Machine-learning estimates:

ML-HSE06+SOC gives the InAsSb (Sb content 6.25%)–In0.0625Al0.8125Ga0.125As0.625Sb0.375 heterointerface (substrate: In0.75Al0.25As(001)) (remark: this method failed a lab check) a hole barrier from the first layer into the second of 0.14 eV. ML-r²SCAN predicts that SrIrAl2 [C2/m] has an estimated band gap of 0.00 eV. ML-r2SCAN+U predicts that Mn2BeSn2O6 [P4322] has a hole mass of 3.21 m_e. ML-r2SCAN with hybrid band edges gives amorphous Hf0.8Mg0.2Te1.8 on monolayer MoTe2 (remark: a learned potential made the glass; this method failed a lab check) an electron barrier of 1.12 eV. ML-r2SCAN+rVV10 gives Ca2TeCl2 [I-42d] a mean lattice thermal conductivity with one isotope of each element at 300 K by the Boltzmann equation in r2SCAN of 1.16 W/(m K). ML-r2SCAN+rVV10 predicts that Na2CuTe [P-1] has a bulk modulus of 23.6 GPa. ML-r²SCAN predicts that the (10-12) KNbO2F surface [P3121] has a work function of 2.96 eV. ML-r²SCAN predicts that CaIr6B4 [P-3m1] has a formation energy of -0.41 eV/atom. ML-r2SCAN+rVV10 with HSE06 band edges predicts that the GdNbO4(110) (C2/c)/Cu2CdSnTe4(001) (I-42m) interface (remark: 4f levels left out) has a valence offset (film less substrate) of -2.59 eV. ML-r²SCAN predicts that Co0.52Si0.4H0.08 glass (ρ = 2.552 g/cm³) (remark: a learned potential made the glass) has a static dielectric constant of 16.2. ML-r2SCAN+rVV10 with HSE06 band edges predicts that a Pb(111) coating on Al2SiO5(101) has an electron barrier of 2.49 eV. ML-HSE predicts that a vacant beryllium site (VBe) in Na2BeB2O5 [P21] (remark: further charges may be stable) has a transition level above valence band (+1/0) of 0.85 eV. ML-r²SCAN gives the (1 0 0) rock-salt TbP surface a work function of 4.10 eV. ML-r2SCAN+rVV10 predicts that monolayer ZrS3 on VN(100) has a unrelaxed work of separation of 0.71 J/m². ML-r²SCAN predicts that the (11-20) Sc2SeCa surface [P63/mmc] has a work function of 2.98 eV. ML-r2SCAN+rVV10 predicts that AgOsF6 [R-3] has an electron effective mass of 14.2 m_e. ML-r²SCAN gives InTaF3 [R-3] a resistivity at 300 K of 63 μΩ cm. ML-r2SCAN+rVV10 predicts that NaMn3Te6 [P-3m1] has a bulk modulus of 32.0 GPa. ML-r2SCAN on a learned potential's paths gives migration of the iridium vacancy in ZrCoIr2B [P4/mmm] (path: the easiest) a migration barrier of 2.93 eV. ML-r2SCAN+D3 gives amorphous As19Ga12Te69 (remark: a learned potential made the glass) an estimated gap without tail states of 0.96 eV. ML-r2SCAN+rVV10 predicts that the TbHg(110) (Pm-3m)/InN(10-10) (P63mc) interface (remark: this method failed a lab check) has a work of separation of 2.52 J/m². ML-r²SCAN gives Cu6Ti3Ge [P21/m] a shear modulus of 54 GPa. an ML model of the study of a defect (r2SCAN+rVV10, against HSE06's band edges, with one trapped carrier's self-interaction removed) gives C on Bi's site in Bi8Ge7NbTe20 [Cm] (remark: further charges may be stable) a defect's formation energy in mid-gap, under the growth that favours it of 2.77 eV. ML-r²SCAN gives Cu2As2O7 [C2/c] an electron effective mass of 5.7 m_e. ML-r²SCAN gives AuTa2F12 [P-1] a mean lattice thermal conductivity with one isotope of each element at 300 K by the Boltzmann equation in r2SCAN of 0.80 W/(m K). ML-HSE predicts that Be(NH3)CO3 [Pna21] has an electronic permittivity of 2.32. ML-r²SCAN predicts that W alloyed with Pt (T = 750 K) has a free energy of segregation to grain boundaries of -1.72 eV. ML-r2SCAN+rVV10 gives Ge0.23P0.39Se0.38 glass (remark: a learned potential made the glass) a density of 3.85 g/cm³. ML-r²SCAN predicts that LiSmS2 [I41/amd] has a formation energy of -2.08 eV/atom. ML-r²SCAN gives the (1 0 1) Y2Zr3Ga4 surface [P41212] a work function of 3.80 eV. ML-r2SCAN+D3 predicts that Ge0.36As0.29Se0.27S0.08 glass (remark: a learned potential made the glass) has a formation energy of -0.04 eV/atom. ML-HSE06+SOC gives Zn0.3125Cd0.125Mg0.5625S0.4375Se0.5625/Sn on GaAs(110) (remark: this method failed a lab check) a hole barrier from the first layer into the second of -2.27 eV.